Estimated by a model fitted to DFT

At the ML-r2SCAN+rVV10 level, Cu2CdSnS4(001) on a cubic CdSe(100) substrate shows an ideal work of separation (W_sep) of 0.39 J m⁻². At the ML-r2SCAN+rVV10 level, Ir(001) in contact with PbO(001) (litharge type) (remark: this method failed a lab check: a work of adhesion's change between two substrates) shows a separation work of 1.3 J m⁻². At the ML-r2SCAN+rVV10 level, Pm-3m CoAl(110) on R-3m RbLuO2(10-14) (remark: this method failed a lab check: work of separation) shows an ideal work of separation (W_sep) of 0.57 J m⁻². According to ML-r2SCAN+rVV10, LuMg(100) on a Ti(0001) substrate has an ideal work of separation (W_sep) of 3.14 J m⁻². According to ML-r2SCAN+rVV10, SrTe(100) on a hexagonal GaN(10-10) substrate has an ideal work of separation (W_sep) of 0.73 J m⁻². At the ML-r2SCAN+rVV10 level, CsAu(110) on a SrIn2P2(0001) substrate shows an ideal work of separation (W_sep) of 1.03 J m⁻². At the ML-r2SCAN+rVV10 level, KNdTe2(0001) on a BaI2(001) substrate shows an ideal work of separation (W_sep) of 0.33 J m⁻². At the ML-r2SCAN+rVV10 level, TiAl3(112) on a ZrSi2(010) substrate shows an ideal work of separation (W_sep) of 3.59 J m⁻². According to ML-r2SCAN+rVV10, P21/c Co2Al9(001) on Pnma FeB(110) has an ideal work of separation (W_sep) of 3.5 J m⁻². At the ML-r2SCAN+rVV10 level, LaMg2(111) on a Si2N2O(100) substrate (remark: this method failed a lab check: work of separation) shows an ideal work of separation (W_sep) of 3.69 J m⁻². According to ML-r2SCAN+rVV10, NdZn(100) on a LaCu2(0001) substrate has an ideal work of separation (W_sep) of 2.66 J m⁻². According to ML-r2SCAN+rVV10, ScB2(11-20) on a ZnGeN2(010) substrate (remark: this method failed a lab check: work of separation) has an ideal work of separation (W_sep) of 3.21 J m⁻². According to ML-r2SCAN+rVV10, YbHg(111) on a 6H SiC(0001)B substrate (remark: this method failed a lab check: work of separation) has an ideal work of separation (W_sep) of 2.78 J m⁻². At the ML-r2SCAN+rVV10 level, HfW2(110) on a TmNiSb(110) substrate (remark: this method failed a lab check: work of separation) shows an ideal work of separation (W_sep) of 3.37 J m⁻². At the ML-r2SCAN+rVV10 level, Nb2C(100) on a TiSi(110) substrate shows an ideal work of separation (W_sep) of 3.5 J m⁻². According to ML-r2SCAN+rVV10, Ba(110) in contact with HfO2(110) (polar orthorhombic hafnia structure) (remark: this method failed a lab check: a work of adhesion's change between two substrates) has a separation work of 1.15 J m⁻². According to ML-r2SCAN+rVV10, In(101) in contact with Sc-terminated ScB2(11−21) (aluminium diboride type) (remark: this method has passed no lab check, and failed one on pairs that react) has a separation work of 1.8 J m⁻². At the ML-r2SCAN+rVV10 level, Sr3SnO(110) on a Cu6Sn5(100) substrate shows an ideal work of separation (W_sep) of 1.33 J m⁻². At the ML-r2SCAN+rVV10 level, P63/mmc Ho(0001) on P63/mmc Ti2GaC(0001) shows an ideal work of separation (W_sep) of 3.27 J m⁻². According to ML-r2SCAN+rVV10, Tl(0001) in contact with PtSi(210) (MnP type) (remark: this method has passed no lab check, and failed one on pairs that react) has a separation work of 1.33 J m⁻². According to ML-r2SCAN+rVV10, I4/mcm Zr2Si(211) on P4/nmm LaOF(101) (remark: this method failed a lab check: work of separation) has an ideal work of separation (W_sep) of 1.42 J m⁻². At the ML-r2SCAN+rVV10 level, HfB12(111) on an InSe(0001) [P-6m2] substrate (remark: this method failed a lab check: work of separation) shows an ideal work of separation (W_sep) of 0.4 J m⁻². According to ML-r2SCAN+rVV10, Li(110) on a Ga(100) substrate has an ideal work of separation (W_sep) of 1.85 J m⁻². According to ML-r2SCAN+rVV10, Cmc21 MoP2(010) on Pmn21 Cu2CdSiS4(010) (remark: this method failed a lab check: work of separation) has an ideal work of separation (W_sep) of 0.44 J m⁻².